Surrogate-model predictions

With ML-r2SCAN+rVV10, we obtain for ZrGe(010) on a Na(110) substrate a separation work of 0.94 J/m2. Calculations on Sc2C(0001) on a SrPd5(10-10) substrate with ML-r2SCAN+rVV10 yield a separation work of 4.2 J/m2. With ML-r2SCAN+rVV10, we obtain for Li(110) on a LiCl(100) substrate (remark: this method failed a lab check: work of separation) a separation work of 0.29 J/m2. Calculations on P4/mcc TaTe4(110) on Im-3m W(110) with ML-r2SCAN+rVV10 yield a separation work of 2.02 J/m2. With ML-r2SCAN+rVV10, we obtain for Pt2Ge(10-10) on a ferroelectric orthorhombic ZrO2(110) substrate (remark: this method failed a lab check: work of separation) a separation work of 1.38 J/m2. With ML-r2SCAN+rVV10, we obtain for YIr2(111) on a ScSi(010) substrate a separation work of 3.04 J/m2. With ML-r2SCAN+rVV10, we obtain for YNiBi(110) on a Ca3WO6(010) substrate a separation work of 1.26 J/m2. Calculations on PdCoO2(0001) on a GaSb(110) substrate with ML-r2SCAN+rVV10 (remark: this method failed a lab check: work of separation) yield a separation work of 3.07 J/m2. Calculations on Fm-3m Cs2PbCl6(100) on Fm-3m CaTe(100) with ML-r2SCAN+rVV10 yield a separation work of 0.15 J/m2. Calculations on Fm-3m AgBr(111) on R-3m KErS2(0001) with ML-r2SCAN+rVV10 yield a separation work of 0.96 J/m2. Calculations on P63/mmc NiSb(10-11) on Im-3m Na(111) with ML-r2SCAN+rVV10 yield a separation work of 1.35 J/m2. Calculations on P-62m TaN(11-20) on Cmcm ZrSi(001) with ML-r2SCAN+rVV10 yield a separation work of 2.69 J/m2. With ML-r2SCAN+rVV10, we obtain for TbZn(100) on a cubic CsPbBr3(110) substrate (remark: this method failed a lab check: work of separation) a separation work of 1.65 J/m2. Calculations on BaMoO3(100) on an Al(110) substrate with ML-r2SCAN+rVV10 yield a separation work of 1.88 J/m2. Calculations on YCu5(11-21) on a MgPd(110) substrate with ML-r2SCAN+rVV10 yield a separation work of 2.55 J/m2. With ML-r2SCAN+rVV10, we obtain for RuP2(010) on a Cu2O(111) substrate a separation work of 1.98 J/m2. With ML-r2SCAN+rVV10, we obtain for Zr3Ge(100) on a CrB4(101) substrate a separation work of 3.83 J/m2. With ML-r2SCAN+rVV10, we obtain for BaNbO3(111) on a MoN(11-20) substrate a separation work of 4.11 J/m2. With ML-r2SCAN+rVV10, we obtain for Pm-3n V3Sb(100) on Pnma Pd3B(110) a separation work of 4.09 J/m2. Calculations on HfC(100) on a KCl(100) substrate with ML-r2SCAN+rVV10 (remark: this method failed a lab check: work of separation) yield a separation work of 0.33 J/m2. Calculations on P213 CoSi(110) on Cmcm Fe3Al2Si4(010) with ML-r2SCAN+rVV10 yield a separation work of 3.01 J/m2. With ML-r2SCAN+rVV10, we obtain for Nb3Si2(111) on a LaZn(100) substrate a separation work of 3.07 J/m2. Calculations on Nb4O5(100) on an α-W(110) substrate with ML-r2SCAN+rVV10 yield a separation work of 3.97 J/m2. With ML-r2SCAN+rVV10, we obtain for Ti2O(10-10) on a CuAl2(211) substrate a separation work of 3.83 J/m2.